Ga₀.₈₇₅Al₀.₁₂₅Sb–In₀.₁₂₅Al₀.₅₆₂₅Ga₀.₃₁₂₅As₀.₁₂₅Sb₀.₈₇₅ heterointerface grown on GaSb(001)
functional: ML-HSE06+SOC
remark: this method failed a lab check
band offset CBM(In₀.₁₂₅Al₀.₅₆₂₅Ga₀.₃₁₂₅As₀.₁₂₅Sb₀.₈₇₅) − CBM(Al₀.₁₂₅Ga₀.₈₇₅Sb): 0.29 eV

GaAs–GaSb₀.₇₅As₀.₂₅ heterointerface grown on In₀.₅Al₀.₅As₀.₃₁₂₅P₀.₆₈₇₅(110)
functional: ML-HSE06+SOC
remark: this method failed a lab check
band offset CBM(GaAs₀.₂₅Sb₀.₇₅) − CBM(GaAs): 0.26 eV

Ga₀.₇₅In₀.₂₅P–In₀.₁₈₇₅Al₀.₂₅Ga₀.₅₆₂₅As₀.₄₃₇₅P₀.₅₆₂₅ heterointerface grown on AlAs₀.₁₈₇₅P₀.₈₁₂₅(110)
functional: ML-HSE06+SOC
remark: this method failed a lab check
band offset CBM(In₀.₁₈₇₅Al₀.₂₅Ga₀.₅₆₂₅As₀.₄₃₇₅P₀.₅₆₂₅) − CBM(In₀.₂₅Ga₀.₇₅P): -0.15 eV

ZnSe–In₀.₁₂₅Al₀.₈₇₅As₀.₈₇₅P₀.₁₂₅ heterointerface grown on InP(001)
functional: ML-HSE06+SOC
remark: this method failed a lab check
band offset CBM(In₀.₁₂₅Al₀.₈₇₅As₀.₈₇₅P₀.₁₂₅) − CBM(ZnSe): 0.18 eV